| formula | space group | case | theory | tensile surface stress averaged over directions [N/m] |
|---|---|---|---|---|
| AgInTe2 | I-42d | (110) surface | ML-r2SCAN meta-GGA | 0.4 |